Estimates, from a fitted model

# ML-estimated refraction index; ML-estimated modulus of compression [GPa]; ML-estimated fundamental band gap [eV]; ML-estimated enthalpy of formation [eV/atom]; ML-estimated Debye temperature θ_D [K]
RbCoH₃: 1.99, 25.1, 2.20, -0.18, 252
RuNi₂F₈: 1.63, 58, 2.48, -2.08, 368
KYCr₂O₈: 1.94, 59, 2.50, -2.33, 342
Cu₃B₄Sr₂O₁₁: 1.77, 65, 2.52, -2.30, 379
Li₂Zn₃In₂Te₂Se₅: 2.51, 42.8, 2.21, -0.84, 226
Mg₀.₀₅₆Hf₀.₀₁₁₂Zr₀.₀₄₄₈Al₀.₈₈₈N: 2.18, 188, 5.33, -1.61, 833
Na₆Se₂ClO₈F: 1.48, 37.3, 5.19, -1.78, 328
Dy₂Zr₀.₁₂C₂.₈₈O₉: 1.71, 85, 5.81, -2.55, 395